Surrogate-model predictions for real and hypothetical materials (not calculations):

| Formula | Space group | System | Method | Remark | Result |
|---|---|---|---|---|---|
| Pd2BaO3 | No. 141 | - | ML-DFT-r2SCAN | - | modulus of rigidity 27.2 GPa |
| non-crystalline (Ta2O5)0.55(P2O5)0.45 | - | - | ML-r2SCAN+rVV10 | a learned potential made the glass | Young's modulus of elasticity 72 GPa |
| BeS | No. 186 | F substituting for S (FS) | ML-r2SCAN+rVV10 with HSE06 band edges | further charges may be stable | trap level E_t − E_v (+/0) 3.57 eV |
| Sc2Fe6Ir3Pt | Cmmm | - | ML-DFT-r2SCAN | - | bulk resistivity at room temperature 30.7 uOhm cm |
| Cr5KS8 | No. 12 | one potassium and one sulfur atom with their lattice sites swapped, charge: 0 | ML-DFT-r2SCAN | - | total energy change on exchanging the positions of two nearby atoms 5.90 eV |
| F-43m GaAs(110) on P21/c SrBiO3(10-1) | - | - | ML-r2SCAN+rVV10 with HSE06 band edges | - | VBM of GaAs relative to SrBiO3 0.67 eV |
| AgInEr2Se5 | No. 122 | - | ML-DFT-r2SCAN | without LO-TO splitting | ω_max(Γ) 222 cm⁻¹ |
| GaAs0.5Sb0.5/AlAs0.5625Sb0.4375 on GaSb(001) | - | - | ML-HSE06+SOC | this method failed a lab check | VBM of GaAs0.5Sb0.5 relative to AlAs0.5625Sb0.4375 0.49 eV |
| Mg2La/GaP(001) Schottky junction | - | - | ML-r2SCAN with HSE06 band edges | this method failed a lab check | n-type Schottky barrier height 0.88 eV |
| Os(0001)/ML α-In2Se3 (tetrahedral In down) | - | - | ML-r2SCAN+rVV10 with HSE06 band edges | this method failed a lab check | n-type Schottky barrier height 0.13 eV |
| a-Ca70Ti17Y13 (at.%) | - | - | ML-DFT-r2SCAN | a learned potential made the glass | formation energy per atom 0.18 eV atom⁻¹ |
| ScH2/Ge(110) Schottky junction | - | - | ML-r2SCAN with HSE06 band edges | this method failed a lab check | n-type Schottky barrier height 0.51 eV |